Compound & Functional & Remark & n-SBH [eV] \\
\hline
SrO(100) covered by Sn(100), lattice match 2 & ML-r2SCAN+rVV10 with HSE06 band edges & this method failed a lab check & 2.04 \\